Compound	Space group	Functional	Result
(11-22) hexagonal CuPb3Zr5 surface	P63/mcm, #193	ML-r²SCAN	surface energy 1.5 J/m²
monoclinic BH8LiN4	P21/c, #14	ML-r2SCAN+rVV10	hole effective mass 8 m0